Compound	Space group	Method	Shear modulus [GPa]
Cu7W	Fm-3m	ML-r²SCAN	59